Compound & Space group & Theory & Solar absorptivity of the opaque material [%] \\
\hline
orthorhombic CdZr2RhAu2Al3 & No. 38 & ML-r2SCAN meta-GGA & 44.6 \\
tetragonal AlTa2As2 & No. 139 & ML-r2SCAN meta-GGA & 48.7 \\
Sr2Pd6AuB & R-3m & ML-r2SCAN meta-GGA & 43.5 \\
tetragonal Hf2GeSb3 & No. 115 & ML-r2SCAN meta-GGA & 47.6 \\
tetragonal LaIr2InGe & No. 129 & ML-r2SCAN meta-GGA & 45.4 \\
Ti16Nb14Fe2Mo5W & R3m & ML-r2SCAN meta-GGA & 35.1 \\
orthorhombic Mg2Pd4GaSi & No. 73 & ML-r2SCAN meta-GGA & 31.6 \\
trigonal ordered Sn0.25Si0.75 & No. 147 & ML-r2SCAN meta-GGA & 53.4 \\
trigonal Al2RhZr6 & No. 164 & ML-r2SCAN meta-GGA & 40.9 \\
monoclinic MgZr6Mo6Pd3Ru2 & No. 12 & ML-r2SCAN meta-GGA & 37.4 \\
rhombohedral TiCr3B8 & No. 160 & ML-r2SCAN meta-GGA & 43.1 \\
tetragonal CaNi2Ga2 & No. 139 & ML-r2SCAN meta-GGA & 33.9 \\